Estimates, from a fitted model

# ML-estimated melting point T_m [kelvin]; ML-estimated volume per atom V₀ [Å³]
Co₂IrY₂ 1478 18.09
MnCs₃Cl₅ 814 34.3
RbAuI4 (P21/c) 599 40.9
Mg2TaSiAs2 1521 18.73
Ni2SeO4 (Pnma) 1455 11.30
Ag₂Sb₃ 663 24.8
AuBiLu 1412 25.0
Zn₃H₅C₄Ge₃N₉ 801 13.45
IrC 1905 10.64
Pt₃Dy₂Se₅ 1593 20.9
Cr₂Co (P6₃/mmc) 1711 11.59
Ag₃Yb 1075 20.4
La₃Hf₅ (Pnma) 1636 27.9
FeSiCl7 419 26.4
Ga₂YBrO₄ (P4/mmm) 1719 14.68
Pd₃In₂S₂ 1086 18.27
Yb5Rh2 1033 26.4
ZnTlLaSe₃ 1233 27.8
NiKBr₃ (P6₃/mmc) 914 27.5
Bi₃Ti (Pm-3m) 911 26.6
LuLiO₂ 2225 12.25
W₃Ge₅ 1862 15.16
Rb2Zr6O13 2273 14.58
Pd₂Ga₃Cl₁₃ 458 26.8
Nb₀.₅Ni₃.₅ 1625 11.58
Cs3PrBr6 (Fm-3m) 1047 44.2
NbIBr₆ 541 32.7
KAu 895 30.5
C36F6H30 465 9.79
SbSe2 831 26.8
Li₄Sr₃Ge₂P₆ 1397 21.1
Sn2Si 752 28.8